## Mn<sub>2</sub>AuS<sub>3</sub>(211) surface in Ibam, #72
ML-r2SCAN results
surface energy γ: 0.46 J/m2

## junction between Al<sub>0.6875</sub>Ga<sub>0.3125</sub>Sb and Al<sub>0.75</sub>Ga<sub>0.25</sub>Sb, pseudomorphic on AlP<sub>0.0625</sub>Sb<sub>0.9375</sub>(001)
ML-HSE06 + spin-orbit coupling results
remark: this method failed a lab check
E<sub>v</sub>(Al<sub>0.6875</sub>Ga<sub>0.3125</sub>Sb) - E<sub>v</sub>(Al<sub>0.75</sub>Ga<sub>0.25</sub>Sb): 0.03 eV